Surrogate-model predictions

Within ML-predicted r²SCAN+rVV10, a tetragonal Pt3Ge (101)/cubic Ag (100) junction is found to have a work of separation of 2.6 J/m².
a monoclinic TaSb2 (10-1)/orthorhombic Te2SO7 (110) junction was studied in ML-predicted r²SCAN+rVV10 (remark: this method failed a lab check: work of separation), where its work of separation equals 0.4 J/m².
Ru (0001) on MgCO3 (10−14) (calcite type) was studied in ML-predicted r²SCAN+rVV10 (remark: this method failed a lab check: a work of adhesion's change between two substrates), where its work of separation equals 0.7 J/m².
Within ML-predicted r²SCAN+rVV10, an orthorhombic InPO4 (011)/tetragonal CaWO4 (001) junction is found to have a work of separation of 1.2 J/m².
Within ML-predicted r²SCAN+rVV10, a tetragonal Ta2Se (001)/orthorhombic Cu2HgSiSe4 (110) junction (remark: this method failed a lab check: work of separation) is found to have a work of separation of 0.3 J/m².
Within ML-predicted r²SCAN+rVV10, a tetragonal MoO2 (100)/cubic YPt2 (111) junction is found to have a work of separation of 3.4 J/m².
a hexagonal NbN (10-11)/tetragonal CuAu (001) junction was studied in ML-predicted r²SCAN+rVV10, where its work of separation equals 3.3 J/m².
Within ML-predicted r²SCAN+rVV10, an orthorhombic ZrSi (001)/tetragonal Nb5Ge3 (101) junction is found to have a work of separation of 4.1 J/m².
a cubic ZrC (100)/SiO2 (001) [I-42d] junction was studied in ML-predicted r²SCAN+rVV10 (remark: this method failed a lab check: work of separation), where its work of separation equals 2.9 J/m².
Within ML-predicted r²SCAN+rVV10, Pm-3n Mo3Si(100) on Fm-3m Rb2PtCl6(100) (remark: this method failed a lab check: work of separation) is found to have a work of separation of 0.7 J/m².
Within ML-predicted r²SCAN+rVV10, Nb (110) on RuO2 (110) (rutile type) (remark: this method has passed no lab check, and failed one on pairs that react) is found to have a work of separation of 4.5 J/m².
Within ML-predicted r²SCAN+rVV10, an orthorhombic YGe (111)/tetragonal CuAl2 (101) junction is found to have a work of separation of 2.1 J/m².
Within ML-predicted r²SCAN+rVV10, a cubic YIr2 (111)/tetragonal V5Si3 (110) junction is found to have a work of separation of 3.9 J/m².
Pm-3m HoHg(110) on Pm-3m LuMg(110) was studied in ML-predicted r²SCAN+rVV10, where its work of separation equals 2.4 J/m².
Within ML-predicted r²SCAN+rVV10, a tetragonal WSi2 (101)/orthorhombic NiB (010) junction is found to have a work of separation of 3.1 J/m².
a cubic Ti3InN (100)/orthorhombic FeSe2 (101) junction was studied in ML-predicted r²SCAN+rVV10 (remark: this method failed a lab check: work of separation), where its work of separation equals 2.7 J/m².